{"compound": "PbMgIO6", "space_group": "P312", "method": "ML-HSE06", "remark": "without LO-TO splitting", "highest phonon wavenumber at q = 0 (without LO–TO splitting) [cm^-1]": 698}
{"compound": "GeTe2O5", "space_group": "P42/nbc", "method": "ML-r2SCAN+U", "remark": "without LO-TO splitting", "highest phonon wavenumber at q = 0 (without LO–TO splitting) [cm^-1]": 805}
{"compound": "LaAlAs2", "space_group": "Cmc21", "method": "ML-r2SCAN", "remark": "without LO-TO splitting", "highest phonon wavenumber at q = 0 (without LO–TO splitting) [cm^-1]": 355}
{"compound": "Ag2CdSiTe4", "space_group": "I-4", "method": "ML-r2SCAN+rVV10", "remark": "without LO-TO splitting", "highest phonon wavenumber at q = 0 (without LO–TO splitting) [cm^-1]": 336}
{"compound": "Cs9K3Na4H16", "space_group": "Cmmm", "method": "ML-r2SCAN", "remark": "without LO-TO splitting", "highest phonon wavenumber at q = 0 (without LO–TO splitting) [cm^-1]": 1040}
{"compound": "Ga2SnSe5", "space_group": "P1", "method": "ML-r2SCAN+rVV10", "remark": "without LO-TO splitting", "highest phonon wavenumber at q = 0 (without LO–TO splitting) [cm^-1]": 288}
{"compound": "Na2NiFeF7", "space_group": "Imma", "method": "ML-r2SCAN+U", "remark": "without LO-TO splitting", "highest phonon wavenumber at q = 0 (without LO–TO splitting) [cm^-1]": 587}
{"compound": "CoFeO(PO4)", "space_group": "Pnma", "method": "ML-r2SCAN+U", "remark": "without LO-TO splitting", "highest phonon wavenumber at q = 0 (without LO–TO splitting) [cm^-1]": 1125}
{"compound": "CaCo14FeO16", "space_group": "Pmmm", "method": "ML-r2SCAN+U", "remark": "without LO-TO splitting", "highest phonon wavenumber at q = 0 (without LO–TO splitting) [cm^-1]": 583}
{"compound": "AgV3O8", "space_group": "P21/m", "method": "ML-r2SCAN", "remark": "without LO-TO splitting", "highest phonon wavenumber at q = 0 (without LO–TO splitting) [cm^-1]": 1018}
{"compound": "AlNbO4", "space_group": "I41md", "method": "ML-r2SCAN", "remark": "without LO-TO splitting", "highest phonon wavenumber at q = 0 (without LO–TO splitting) [cm^-1]": 867}
{"compound": "C2H3N3Se", "space_group": "P21/c", "method": "ML-r2SCAN+rVV10", "remark": "without LO-TO splitting", "highest phonon wavenumber at q = 0 (without LO–TO splitting) [cm^-1]": 3537}
{"compound": "NaLi7Ti16Al7GaO48", "space_group": "Imm2", "method": "ML-r2SCANh", "remark": "without LO-TO splitting", "highest phonon wavenumber at q = 0 (without LO–TO splitting) [cm^-1]": 882}
{"compound": "NaYCdF6", "space_group": "P3", "method": "ML-r2SCAN", "remark": "without LO-TO splitting", "highest phonon wavenumber at q = 0 (without LO–TO splitting) [cm^-1]": 446}
{"compound": "WFeB", "space_group": "Pnma", "method": "ML-r2SCAN", "remark": "without LO-TO splitting", "highest phonon wavenumber at q = 0 (without LO–TO splitting) [cm^-1]": 602}
{"compound": "MgNiCl6", "space_group": "R-3", "method": "ML-r2SCAN+U", "remark": "without LO-TO splitting", "highest phonon wavenumber at q = 0 (without LO–TO splitting) [cm^-1]": 357}
{"compound": "CuC3N3H4Zr", "space_group": "P-1", "method": "ML-r2SCAN+rVV10", "remark": "without LO-TO splitting", "highest phonon wavenumber at q = 0 (without LO–TO splitting) [cm^-1]": 3335}
{"compound": "ordered Mg0.75Cd0.25S", "space_group": "I4/mmm", "method": "ML-r2SCAN", "remark": "without LO-TO splitting", "highest phonon wavenumber at q = 0 (without LO–TO splitting) [cm^-1]": 308}
{"compound": "CrSnS4", "space_group": "C2/m", "method": "ML-r2SCAN+U", "remark": "without LO-TO splitting", "highest phonon wavenumber at q = 0 (without LO–TO splitting) [cm^-1]": 351}
{"compound": "Ba3Fe2N4", "space_group": "Imm2", "method": "ML-r2SCAN", "remark": "without LO-TO splitting", "highest phonon wavenumber at q = 0 (without LO–TO splitting) [cm^-1]": 699}
{"compound": "YCuMgF6", "space_group": "P-31c", "method": "ML-r2SCAN", "remark": "without LO-TO splitting", "highest phonon wavenumber at q = 0 (without LO–TO splitting) [cm^-1]": 517}
{"compound": "Rb4Ge2Bi2O9", "space_group": "P21", "method": "ML-r2SCAN", "remark": "without LO-TO splitting", "highest phonon wavenumber at q = 0 (without LO–TO splitting) [cm^-1]": 803}
{"compound": "AsSb4", "space_group": "Cmc21", "method": "ML-HSEsol", "remark": "without LO-TO splitting", "highest phonon wavenumber at q = 0 (without LO–TO splitting) [cm^-1]": 209}
{"compound": "MnSb2O6", "space_group": "Pbcn", "method": "ML-r2SCAN+U", "remark": "without LO-TO splitting", "highest phonon wavenumber at q = 0 (without LO–TO splitting) [cm^-1]": 755}